ML-r²SCAN gives Al5Fe3Sc2 (Cmc21) a reflectance (dip in reflectance) of 48.6 %. ML-r²SCAN predicts that Ta5ScC5 (Cm) has a resistivity times mean free path of 21.7 ×10⁻¹⁶ Ω m². ML-r2SCAN+rVV10 predicts that fluorite calcium fluoride (111) on top of cubic germanium(110) has a shortest distance across of 2.06 Å. ML-DD-RSH-CAM predicts that the v_F defect in Au2KF7 (C2/c) (remark: further charges may be stable) has a transition level below conduction band (0/-1) of 1.40 eV. ML-r²SCAN gives Cd2(PO4)F (C2/c) a r2SCAN gap without the coupling of 3.15 eV. ML-r²SCAN predicts that Ta3AsV4O20 (Pm) has a distance to the next conduction band of 0.08 eV. ML-r2SCAN shifted to the HSE06 gap gives Al31AuAs31I (R3m) a birefringence at long wavelengths of 0.0204. ML-r2SCAN+rVV10 gives Sr14Pb3P12 (R3) a hydrostatic bulk modulus of 45 GPa. ML-r²SCAN gives CuGa2Mn4 (R-3m) a transverse sound speed of 2.61 km/s. ML-r²SCAN gives V2BaSb2 (P-1) a formation energy with spin-orbit coupling of -0.59 eV/atom. ML-r2SCAN + spin-orbit coupling gives Zn3ScAs3 (P63/mmc) a conduction spin splitting coefficient α of 0.0000 eV Å. ML-r²SCAN gives Ru5Ta2YC2 (Cmmm) a cohesive energy of 7.07 eV/atom.